# Values estimated by a neural network for materials that may not exist (not calculations)

ML-r2SCAN+rVV10 run on RbYMnSe3 (space group Cmcm, #63) finished: E(next same-spin CB) − E(lowest CB) = 0.0 eV
ML-r2SCAN+U run on Ni2Fe3Ge6WO24 (space group R3, #146) finished: E(next same-spin CB) − E(lowest CB) = 0.1 eV
ML-r2SCAN+U+rVV10 run on RbScAl2Co2Cl14 (space group C2, #5) finished: E(next same-spin CB) − E(lowest CB) = 0.1 eV
ML-r2SCAN run on Na4Fe3NiH12 (space group Imm2, #44) finished: E(next same-spin CB) − E(lowest CB) = 0.2 eV
ML-r2SCAN run on RbCu3F7 (space group C2/c) finished: E(next same-spin CB) − E(lowest CB) = 0.0 eV
ML-r2SCAN run on La3GdCu2O8 (space group P4mm, #99) finished: E(next same-spin CB) − E(lowest CB) = 0.5 eV
ML-r2SCAN+rVV10 run on B10H10Br6CuSb2 (space group Amm2, #38) finished: E(next same-spin CB) − E(lowest CB) = 0.1 eV
ML-r2SCAN run on Sr2LaCu2AlO7 (space group Ima2, #46) finished: E(next same-spin CB) − E(lowest CB) = 0.0 eV
ML-r2SCAN+U run on Rb3KVCl6 (space group P-1) finished: E(next same-spin CB) − E(lowest CB) = 0.0 eV
ML-r2SCAN+rVV10 run on Mn(O2)Cl2 (space group P-1, #2) finished: E(next same-spin CB) − E(lowest CB) = 0.0 eV
ML-r2SCAN+rVV10 run on MoI2F2 (space group Immm) finished: E(next same-spin CB) − E(lowest CB) = 0.5 eV
ML-r2SCAN+U run on Li2FeSe(P2O7)2 (space group P1, #1) finished: E(next same-spin CB) − E(lowest CB) = 0.2 eV
ML-r2SCAN+U run on CaGdCoS4 (space group I4mm, #107) finished: E(next same-spin CB) − E(lowest CB) = 0.3 eV
ML-r2SCAN+U run on SrFe3Bi4RhO16 (space group C2/c, #15) finished: E(next same-spin CB) − E(lowest CB) = 0.3 eV
ML-r2SCAN+U run on CaMn2GaO6 (space group C2, #5) finished: E(next same-spin CB) − E(lowest CB) = 0.4 eV
ML-r2SCAN run on Be6Co2C2Br3N10 (space group R-3, #148) finished: E(next same-spin CB) − E(lowest CB) = 0.0 eV